Ni(001) on B-ended VB2(0001) (aluminium diboride structure); ML-r²SCAN+rVV10 (remark: this method failed a lab check); work of separation 5.02 J m⁻²